Throughout this document, values are a machine-learned model's estimates of what the named functional would produce, not calculations or measurements. Some random noise has been added.

For Cl at an interstitial site directly beside H on a host lattice site in Si, the ML-HSE06 pair dissociation energy (energy needed to split the neutral pair into isolated neutral defects) is 3.1 eV.
Q: What is the ML-HSE06 pair binding energy (energy of the isolated neutral defects minus that of the neutral pair) for interstitial C adjacent to a single Bi atom replacing O in GeO2 (P42/mnm)? A: 0.2 eV.
Density functional theory with ML-r2SCAN+rVV10 puts the interfacial work of separation for the Zn(0001)-on-YF3(010) (β-YF3 structure) interface carrying an amount of Si equivalent to 0.60 ML (remark: this method failed a lab check: a work of adhesion's change between two substrates) at about 0.5 J/m².
Turning to a single Ag interstitial trapped by a complex of one vacancy and one As on adjoining lattice sites in Si (Fd-3m), the ML-HSE06 interstitial trapping energy (energy before capture minus energy after, neutral charge states throughout) amounts to about 4.4 eV.
The ML-r2SCAN functional places the best-site segregation energy (interface minus semiconductor interior) for an interface between LaGa2 (relaxed from COD 8101139) and Ge(001) containing the Al-on-Ge substitution (remark: an idealized interface) at -1.21 eV.
For the pair binding energy (energy of the isolated neutral defects minus that of the neutral pair) for SiGe, ordered as zinc blende (the real alloy is random) with an extra Mn atom between lattice sites sitting right next to La at a site normally held by Si, the ML-HSE06 value is 2.1 eV.
We report the ML-HSE06 binding energy (neutral pair relative to its separate neutral parts, positive if bound) for the Zn_i defect as a nearest neighbour of vanadium substituting for Al in wurtzite AlN as 0.61 eV.
Note that the ML-HSE06 neutral binding energy (referenced to the two isolated neutral defects, positive if pairing is favoured) for substitutional Au on the Zn site and substitutional F on the Se site on neighbouring sites in ZnSe is 2.3 eV.
We consider AlAs containing a single Pd interstitial and the Ni_Al substitutional defect as nearest neighbours, for which the ML-HSE06 binding energy (cost of moving the two defects far apart, all species neutral) is 0.6 eV.
For the Hf_i defect in the interfacial region of Mo3Si/Si(111) (remark: an idealized interface), the segregation energy per atom (most stable interface position minus a position inside the semiconductor) at the ML-r2SCAN level of theory is about -1.97 eV.
This section concerns the Co(0001)/ζ-Fe2N-type Mo2C(101) boundary decorated with F at an areal density of 4.7 nm^-2 (remark: not checked against measurements), whose work of separation after relaxation in ML-r2SCAN is 2.0 J/m2.
For the neutral-pair binding energy (positive when the pair is more stable than its separate neutral parts) of a defect pair in monolayer MoS2 with the V_S defect next to an adsorbed Pd atom, ML-HSE06 yields about 3.14 eV.
Using ML-r2SCAN, we find that the relaxed adhesion energy (work per area to split the interface, minimized over which surface keeps the impurity) for Zn(0001) on V-ended V3Si(111) (A15 structure) with 6.6e14 atoms/cm² of Ti between them (remark: not checked against measurements) is 2.79 J/m².
The ML-r2SCAN result for the interface segregation energy of the As-on-Si substitution at the Si(001) face beneath a layer of BaGe6 (remark: an idealized interface) is -1.77 eV.
At the ML-r2SCAN level, the interfacial dopant segregation energy for an extra vanadium atom between lattice sites located at the Si(110)/V3Ge (relaxed from COD 1538974) boundary (remark: an idealized interface) is about -2.6 eV.
The short answer is that the ML-HSE06 defect-pair binding energy for the first-neighbour pair formed by one Mg atom in place of a host Te atom and an adsorbed Cr atom in monolayer MoTe2 (remark: all defects neutral) is 0.5 eV.
The segregation energy for a substitutional Zn atom sitting between the Cu film and the SiGe(110) surface (remark: an idealized interface), according to ML-r2SCAN, is about -0.9 eV.
Property: best-site segregation energy (interface minus semiconductor interior); system: the N_i defect in the interfacial region of Ta/Ge(111) (remark: an idealized interface); ML-r2SCAN value: -5.3 eV.
